{"formula": "C₆H₁₃O₃PSe", "sg": "Cc", "xc": "ML-r2SCAN+rVV10", "effective mass of holes [m0]": 9.7}